At the ML-r²SCAN+rVV10 with HSE06 band edges level, a TiN(001) coating on KTaO3(110) (cubic perovskite type) shows an E_c − E_F at the interface of -0.65 eV.